ML estimates for materials that may not exist:

Q: What does ML-r²SCAN give for ZrNa₂TeO₆ [R3̄]?
A: The elastic constant C12 is 81 GPa.

Task: estimate the ML-r²SCAN result for the Sc-Hf-Ru compound ScHfRu [Cmcm].
Answer: elastic constant C12 70 GPa

Task: estimate the ML-r²SCAN result for the Ca-Mg-Pt-Pd compound Ca₂MgPt₃Pd₄ [P4̄m2].
Answer: elastic constant C12 96 GPa

Q: What does ML-r²SCAN give for the Zr-Sn-Co compound ZrSnCo₆ [P6̄m2]?
A: The elastic constant C12 is 131 GPa.

Task: estimate the ML-r²SCAN+rVV10 result for the Eu-Cs-Bi compound Eu₂Cs₂Bi [P1̄].
Answer: elastic constant C12 9 GPa

Q: What does ML-r²SCAN+rVV10 give for Ba₃B₂P₄ [Pnnm]?
A: The elastic constant C12 is 25 GPa.

Task: estimate the ML-r²SCAN result for YPd5Si [P4/mmm].
Answer: elastic constant C12 135 GPa

Q: What does ML-r²SCAN give for HfSe₂O₈ [C2/c]?
A: The elastic constant C12 is 31 GPa.

Task: estimate the ML-r²SCAN result for Ge(SO3)2 [Pa-3].
Answer: elastic constant C12 34 GPa

Q: What does ML-r²SCAN give for Hg₈Ni₉Zn₃ZrMg₃ [P1]?
A: The elastic constant C12 is 79 GPa.

Q: What does ML-r²SCAN+rVV10 give for Ag₂GeSeS₂ [Imm2]?
A: The elastic constant C12 is 33 GPa.

Q: What does ML-r²SCAN give for Sc3Ni2In [P4/mmm]?
A: The elastic constant C12 is 62 GPa.